According to an ML model of a dielectric-dependent hybrid+SOC, the BaHf0.5Ti0.5O3/Ba0.5Sr0.5HfO3 heterojunction on PbSnO3(001) (remark: this method failed a lab check) has a conduction band offset (Ba0.5Sr0.5HfO3 relative to BaHf0.5Ti0.5O3) of 1.43 eV. According to an ML model of a dielectric-dependent hybrid+SOC, BaZrO3/Sr0.5Pb0.5TiO3 on LaScO3(001) (remark: this method failed a lab check) has a conduction band offset (Sr0.5Pb0.5TiO3 relative to BaZrO3) of -1.38 eV. According to an ML model of a dielectric-dependent hybrid+SOC, the β-Al1.25In0.5Ga0.25O3/β-AlIn0.25Ga0.75O3 heterojunction on β-Al1.25In0.5Ga0.25O3(001) (remark: this method failed a lab check) has a conduction band offset (β-AlIn0.25Ga0.75O3 relative to β-Al1.25In0.5Ga0.25O3) of 0.08 eV. According to an ML model of a dielectric-dependent hybrid+SOC, AgTaO3/K0.5Ag0.5Ta0.25Nb0.75O3 on Sr0.5Pb0.5Hf0.75Sn0.25O3(001) (remark: this method failed a lab check) has a conduction band offset (K0.5Ag0.5Ta0.25Nb0.75O3 relative to AgTaO3) of -0.62 eV. According to an ML model of a dielectric-dependent hybrid+SOC, the PbZr0.25Sn0.75O3/CaSnO3 heterojunction on SrTiO3(001) (remark: this method failed a lab check) has a conduction band offset (CaSnO3 relative to PbZr0.25Sn0.75O3) of 0.46 eV. At the ML model of a dielectric-dependent hybrid+SOC level, the β-Al0.5In0.5GaO3/β-Al1.5In0.25Ga0.25O3 heterojunction on β-Al0.5In0.25Ga1.25O3(010) (remark: this method failed a lab check) shows a conduction band offset (β-Al1.5In0.25Ga0.25O3 relative to β-Al0.5In0.5GaO3) of 1.06 eV. At the ML model of a dielectric-dependent hybrid+SOC level, the β-(In0.125Ga0.875)2O3/β-Al1.25In0.25Ga0.5O3 heterojunction on β-Al1.25Ga0.75O3(001) (remark: this method failed a lab check) shows a conduction band offset (β-Al1.25In0.25Ga0.5O3 relative to β-In0.25Ga1.75O3) of 0.90 eV. At the ML model of a dielectric-dependent hybrid+SOC level, Ba0.5Pb0.5Hf0.75Sn0.25O3/YLuO3 on BaSnO3(001) (remark: this method failed a lab check) shows a conduction band offset (YLuO3 relative to Ba0.5Pb0.5Hf0.75Sn0.25O3) of 2.07 eV. According to an ML model of a dielectric-dependent hybrid+SOC, the β-Al0.5In0.25Ga1.25O3/β-(Al0.75In0.25)2O3 heterojunction on β-AlIn0.25Ga0.75O3(−201) (remark: this method failed a lab check) has a conduction band offset (β-Al1.5In0.5O3 relative to β-Al0.5In0.25Ga1.25O3) of 0.72 eV. According to an ML model of a dielectric-dependent hybrid+SOC, the Ba0.5Ca0.5HfO3/CaZr0.5Ge0.5O3 heterojunction on Y0.5Bi0.5Sc0.5Lu0.5O3(001) (remark: this method failed a lab check) has a conduction band offset (CaZr0.5Ge0.5O3 relative to Ba0.5Ca0.5HfO3) of 0.29 eV. At the ML model of a dielectric-dependent hybrid+SOC level, the AgNbO3/PbZrO3 heterojunction on K0.5Ag0.5Ta0.75Sb0.25O3(001) (remark: this method failed a lab check) shows a conduction band offset (PbZrO3 relative to AgNbO3) of 1.13 eV. At the ML model of a dielectric-dependent hybrid+SOC level, the BaZrO3/PbSnO3 heterojunction on PbSnO3(001) (remark: this method failed a lab check) shows a conduction band offset (PbSnO3 relative to BaZrO3) of -1.41 eV.